Sc₂C (011̄1)/ZnAl₂S₄ (111) stack by ML-r²SCAN+rVV10 with HSE06 band edges (remark: this method failed a lab check) -> n-SBH 0.4 eV
SrMg (110)/CdF₂ (111) stack, fit 3 by ML-r²SCAN+rVV10 with HSE06 band edges (remark: this method failed a lab check) -> n-SBH 0.0 eV
Ho (101̄0)/Bi₂OS₂ (001) stack by ML-r²SCAN+rVV10 with HSE06 band edges (remark: this method failed a lab check; 4f levels left out) -> n-SBH -0.4 eV
SrTl (110)/NbBO₄ (100) stack by ML-r²SCAN+rVV10 with HSE06 band edges (remark: this method failed a lab check) -> n-SBH 0.5 eV
YCo₅ (0001)/LaFeO₃ (110) stack by ML-r²SCAN+rVV10 with HSE06 band edges (remark: this method failed a lab check) -> n-SBH 1.3 eV
NiGe (001)/SrSi₆N₈ (100) stack by ML-r²SCAN+rVV10 with HSE06 band edges (remark: this method failed a lab check) -> n-SBH 2.1 eV
I4/mcm TiSb2(110) on P-42m AgIn5Se8(001) by ML-r²SCAN+rVV10 with HSE06 band edges (remark: this method failed a lab check) -> n-SBH 0.3 eV
Ti (0001)/HgF₂ (111) stack by ML-r²SCAN+rVV10 with HSE06 band edges (remark: this method failed a lab check) -> n-SBH -0.2 eV
CoSi₂ (110)/AlInP₂ (112) [zincblende (110)] stack by ML-r²SCAN+rVV10 with HSE06 band edges (remark: this method failed a lab check) -> n-SBH 0.9 eV
Mo₅Si₃ (100)/tetragonal HfO₂ (100) stack by ML-r²SCAN+rVV10 with HSE06 band edges (remark: this method failed a lab check) -> n-SBH 2.2 eV
NbB (010)/SrH₂ (100) stack by ML-r²SCAN+rVV10 with HSE06 band edges (remark: this method failed a lab check) -> n-SBH 1.0 eV
LaMg (100)/LaVO₄ (011) stack by ML-r²SCAN+rVV10 with HSE06 band edges (remark: this method failed a lab check) -> n-SBH 0.6 eV
Co₂FeAl (100)/perovskite CaSnO₃ (010) stack, fit 2 by ML-r²SCAN+rVV10 with HSE06 band edges (remark: this method failed a lab check) -> n-SBH 1.1 eV
Cu (111)/hexagonal Si₃N₄ (101̄0) stack by ML-r²SCAN+rVV10 with HSE06 band edges (remark: this method failed a lab check) -> n-SBH 4.0 eV
RuB₂ (001)/rhombohedral Al₂O₃ (011̄2) stack by ML-r²SCAN+rVV10 with HSE06 band edges (remark: this method failed a lab check) -> n-SBH 4.1 eV
Cu (100)/BaTiF₆ (112̄0) [R3̄] stack, fit 3 by ML-r²SCAN+rVV10 with HSE06 band edges (remark: this method failed a lab check) -> n-SBH 0.6 eV
RhTe (101̄0)/ZnV₂O₆ (001) stack by ML-r²SCAN+rVV10 with HSE06 band edges (remark: this method failed a lab check) -> n-SBH 1.2 eV
Ag (111)/MgGeO₃ (110) stack by ML-r²SCAN+rVV10 with HSE06 band edges (remark: this method failed a lab check) -> n-SBH 0.6 eV
TaB (010)/BiO₂ (001) stack by ML-r²SCAN+rVV10 with HSE06 band edges (remark: this method failed a lab check) -> n-SBH 0.1 eV
Fm-3m Rh2P(111) on Fm-3m Cs2ZrCl6(110) by ML-r²SCAN+rVV10 with HSE06 band edges (remark: this method failed a lab check) -> n-SBH 0.8 eV
Zr₃AlN (001)/cubic CdSe (110) stack, fit 2 by ML-r²SCAN+rVV10 with HSE06 band edges (remark: this method failed a lab check) -> n-SBH -0.3 eV
P63/mmc Co(10-11) on P63mc CdSe(10-10) by ML-r²SCAN+rVV10 with HSE06 band edges (remark: this method failed a lab check) -> n-SBH 0.0 eV
ScAl₃ (111)/LaTaO₄ (100) stack by ML-r²SCAN+rVV10 with HSE06 band edges (remark: this method failed a lab check) -> n-SBH 0.4 eV
LaCu₂ (0001)/GeSb₂Te₄ (0001) stack by ML-r²SCAN+rVV10 with HSE06 band edges (remark: this method failed a lab check) -> n-SBH -0.1 eV